ML-hybrid DFT (HSE06) gives a missing Ti atom (v_Ti) in TiO2 (#12) (remark: further charges may be stable) a transition level below conduction band (0/-1) of 2.41 eV.
ML-r²SCAN+rVV10 with HSE06 band edges predicts that a substitutional Co impurity at the Ga site (Co_Ga) in AgCd2GaSe4 (#121) (remark: further charges may be stable) has a transition level below conduction band (0/-1) of 1.10 eV.
ML-DD-RSH-CAM predicts that a substitutional Br impurity at the Se site (Br_Se) in Mg2P2Se6 (#148) (remark: further charges may be stable) has a transition level below conduction band (0/-1) of 1.61 eV.
ML-r²SCAN with HSE06 band edges predicts that a substitutional Ga impurity at the Ge site (Ga_Ge) in Ca2GeSiN4 (#82) (remark: further charges may be stable) has a transition level below conduction band (0/-1) of 4.30 eV.
ML-r²SCAN with HSE06 band edges gives a missing Ti atom (v_Ti) in Ba2Sr3Ti20O45 (#6) (remark: further charges may be stable) a transition level below conduction band (0/-1) of 2.71 eV.
ML-r²SCAN+rVV10 with HSE06 band edges predicts that a substitutional Mg impurity at the In site (Mg_In) in InGa2As3 (#9) (remark: further charges may be stable) has a transition level below conduction band (0/-1) of 0.99 eV.
ML-r²SCAN with HSE06 band edges gives a substitutional C impurity at the N site (C_N) in WN2 (#194) (remark: further charges may be stable) a transition level below conduction band (0/-1) of 1.52 eV.
ML-hybrid DFT (HSE06) gives a substitutional Ca impurity at the In site (Ca_In) in InGaAs2 (#115) (remark: further charges may be stable) a transition level below conduction band (0/-1) of 0.62 eV.